- interface between Sr(001) and lithium niobate-structured LiTaO3(11−20): ML-r²SCAN+rVV10 interface spacing 1.33 Å
- Au2Pt4PdGa3 [P-4m2]: ML-DFT (r2SCAN) interband ε2 at 0.75 eV 44.1
- Sc2Tm3Br2Cl3 [P1]: ML-r²SCAN and r²SCAN+rVV10 electronic polarizability volume 40.8 Å³ per formula unit
- ZrSbAs [P2/m]: ML-DFT (r2SCAN) single-crystal elastic constant C11 158 GPa
- Al2ZnAg6 [C2/m]: ML-DFT (r2SCAN) spectral reflectance R(λ) at 550 nm 65.9 %
- Ti4SrBS3O [Pmm2]: ML-r²SCAN+U solar absorptance at zero transmittance 58.6 %
- VTm2O5 [C2/m]: ML-r²SCAN+U (remark: 4f moments left out) maximum atomic magnetic moment μ_max 0.72 μB
- MoFe2CrBa2S5O3 [P-62m]: ML-r²SCAN+U FM stabilisation energy against the most favourable competing order -178 meV per magnetic atom
- Im-3m Ra(110) on I4/mmm Ba2HfS4(001): ML-r²SCAN+rVV10 with HSE06 band edges (remark: this method failed a lab check) barrier height ΦBp 2.34 eV
- SrCu6Ge2Rh [I4/mmm]: ML-DFT (r2SCAN) interband ε2 at 2 eV 15.9
- AlIn2Au8 [C2/m]: ML-DFT (r2SCAN) product of resistivity and electron mean free path along the least favourable axis 15.7 ×10⁻¹⁶ Ω m²
- Ag2AsSe3 [P-1], Ag on Se's site, in the growth that favours it most: ML-r²SCAN+rVV10 with HSE06 band edges (remark: further charges may be stable) formation energy at the VBM for charge state -1 1.85 eV